Surrogate-model predictions

With ML-estimated r2SCAN+rVV10, we obtain for Zn(0001) on MgTiO3(10−14) (ilmenite structure) (remark: this method failed a lab check: a work of adhesion's change between two substrates) a work of separation (WoS) of 0.6 J/m^2.
Calculations on I4/m Hf5Te4(110) on Fd-3m TiW(110) [bcc (110)] with ML-estimated r2SCAN+rVV10 yield a work of interfacial separation of 2.2 J/m^2.
Calculations on Pn-3m SiC2N4(110) on I-42d AgGaTe2(101) with ML-estimated r2SCAN+rVV10 yield a work of interfacial separation of 0.4 J/m^2.
Calculations on Pmmn CuTe(001) on Fm-3m LaN(100) with ML-estimated r2SCAN+rVV10 (remark: this method failed a lab check: work of separation) yield a work of interfacial separation of 0.7 J/m^2.
Calculations on the cubic La(110)/W2C(010) interface with ML-estimated r2SCAN+rVV10 yield a work of interfacial separation of 3.9 J/m^2.
Calculations on the TaB(010)/K2PdCl4(001) interface with ML-estimated r2SCAN+rVV10 (remark: this method failed a lab check: work of separation) yield a work of interfacial separation of 0.4 J/m^2.
Calculations on the MgPd(111)/Ti3AlC(111) interface with ML-estimated r2SCAN+rVV10 yield a work of interfacial separation of 3.3 J/m^2.
Calculations on the Cr3C2(101)/CsF(100) interface with ML-estimated r2SCAN+rVV10 (remark: this method failed a lab check: work of separation) yield a work of interfacial separation of 0.7 J/m^2.